# Approximate values from a learned model for possibly hypothetical materials (not simulated directly)

Q: What does an ML model of a dielectric-dependent hybrid + SOC give for BaHf0.5Sn0.5O3/Ca0.5Pb0.5HfO3 on PbSnO3(001) (remark: this method failed a lab check)?
A: The CBM of the second layer relative to the first layer is -0.86 eV.

Task: estimate the ML model of a dielectric-dependent hybrid + SOC result for the β-Al1.25In0.25Ga0.5O3/β-Al1.5Ga0.5O3 interface grown on β-In0.5Ga1.5O3(001) (remark: this method failed a lab check).
Answer: CBM of the second layer relative to the first layer 0.49 eV

Q: What does an ML model of a dielectric-dependent hybrid + SOC give for the β-Al0.75In0.5Ga0.75O3/β-Al0.75In0.25GaO3 interface grown on β-Al0.75In0.25GaO3(−201) (remark: this method failed a lab check)?
A: The CBM of the second layer relative to the first layer is 0.30 eV.

Task: estimate the ML model of a dielectric-dependent hybrid + SOC result for the β-In0.25Ga1.75O3/β-Al0.75In0.5Ga0.75O3 interface grown on β-Al0.25Ga1.75O3(010) (remark: this method failed a lab check).
Answer: CBM of the second layer relative to the first layer 0.18 eV

Task: estimate the ML model of a dielectric-dependent hybrid + SOC result for LaAlO3/LaAl0.5Sc0.5O3 on Ca0.5Pb0.5Sn0.5Ti0.5O3(001) (remark: this method failed a lab check).
Answer: CBM of the second layer relative to the first layer 0.80 eV

Task: estimate the ML model of a dielectric-dependent hybrid + SOC result for the Ca0.5Pb0.5GeO3/CaSnO3 interface grown on LaScO3(001) (remark: this method failed a lab check).
Answer: CBM of the second layer relative to the first layer 1.43 eV

Q: What does an ML model of a dielectric-dependent hybrid + SOC give for the KTaO3/BaZrO3 interface grown on K0.5Na0.5TaO3(001) (remark: this method failed a lab check)?
A: The CBM of the second layer relative to the first layer is 1.38 eV.

Q: What does an ML model of a dielectric-dependent hybrid + SOC give for the β-In0.5Ga1.5O3/β-Al1.5In0.5O3 interface grown on β-AlIn0.5Ga0.5O3(−201) (remark: this method failed a lab check)?
A: The CBM of the second layer relative to the first layer is 1.10 eV.

Q: What does an ML model of a dielectric-dependent hybrid + SOC give for the KTa0.5Nb0.5O3/PbSnO3 interface grown on SrTiO3(001) (remark: this method failed a lab check)?
A: The CBM of the second layer relative to the first layer is 0.47 eV.

Q: What does an ML model of a dielectric-dependent hybrid + SOC give for the PbTiO3/KNb0.75Sb0.25O3 interface grown on SrHfO3(001) (remark: this method failed a lab check)?
A: The CBM of the second layer relative to the first layer is -0.33 eV.

Task: estimate the ML model of a dielectric-dependent hybrid + SOC result for the BaSnO3/CaZrO3 interface grown on BaHf0.25Ti0.75O3(001) (remark: this method failed a lab check).
Answer: CBM of the second layer relative to the first layer 2.97 eV

Task: estimate the ML model of a dielectric-dependent hybrid + SOC result for the SrZrO3/CaHfO3 interface grown on BaHf0.25Ti0.75O3(001) (remark: this method failed a lab check).
Answer: CBM of the second layer relative to the first layer 0.82 eV